This document contains no calculations or measurements, only machine-learned estimates of what each named method would give. Some random noise has been added.

For the nearest-neighbour configuration of one O atom in place of a host Se atom and the Te_Se substitutional defect in monolayer MoSe2 (remark: all defects neutral), the binding energy expected from ML-HSE06 is about 0.4 eV.
For the VN/Si(001) heterointerface hosting the Sn-on-Si substitution (remark: an idealized interface), we find the ML-r2SCAN dopant segregation energy (positive if the dopant prefers the semiconductor interior to every interface site) to be -0.48 eV.
Note that the ML-r2SCAN segregation energy (minimum dopant energy over interface sites minus its energy within the semiconductor) for an extra Zr atom between lattice sites at the Si(110) face beneath a layer of YAu (relaxed from COD 1510318) (remark: an idealized interface) is about -1.6 eV.
Based on ML-r2SCAN, the minimum segregation energy (interface minus semiconductor interior, at the most favourable site) for a single Sb atom replacing Si at the interface of Si(110) with an overlayer of V3Sn (remark: an idealized interface) is estimated at about -1.0 eV.
Here the incremental interstitial binding energy for the complex formed when a single vanadium interstitial joins a cluster of four N substituted next to a vacancy in germanium (remark: all defects neutral) is given by ML-HSE06 as about 2.7 eV.
Applied to a vacancy whose nearest neighbours include one Bi and three S in Ge (Fd-3m) (remark: all defects neutral), ML-HSE06 gives the total cluster binding energy as 8.1 eV.
Turning to the C-on-W substitution and the Si_S substitutional defect on neighbouring sites in bulk 2H-WS2, the ML-HSE06 defect-pair binding energy (all species neutral, positive for attraction) amounts to about 2.4 eV.
We report the ML-HSE06 defect-pair binding energy for an interstitial Ni atom and P occupying one Zn site in adjacent positions in the ZnO (P63mc) lattice (remark: all defects neutral) as 1.6 eV.
The ML-r2SCAN functional places the interface segregation energy (referenced to the dopant inside the semiconductor, negative if the best interface site attracts it) for P at a site normally held by Ge at the interface that Ge(110) forms with Gd3Si5 (remark: an idealized interface) at -1.2 eV.
Estimated dopant segregation energy (positive if the dopant prefers the semiconductor interior to every interface site) for an interface between Pt2Si and SiGe(001) containing the Ag interstitial (remark: an idealized interface) (ML-r2SCAN): about -2.1 eV.
With exchange and correlation described by ML-HSE06, the defect-pair binding energy for a single Fe interstitial in the first coordination shell of substitutional As on the Se site in zinc-blende ZnSe (remark: all defects neutral) is 2.6 eV.
The relaxed separation energy per unit area obtained with ML-r2SCAN+rVV10 for a layer of Cu(001) on a substrate of TiN(001) (rock salt structure) with 10.0 atoms/nm² of O sandwiched between them (remark: this method has passed no lab check, and failed one on pairs that react) is 2.6 J/m².
For reference, the ML-HSE06 defect binding energy (pair and separate parts all uncharged, positive means bound) for silicon with the Sc_i defect sitting right next to the vanadium interstitial is 1.4 eV.
Entry for a vacancy on the S sublattice next to Fe substituting for Mo in bulk 2H-MoS2: ML-HSE06 pair binding strength (energy by which the neutral pair lies below its separate neutral constituents) = 2.2 eV.
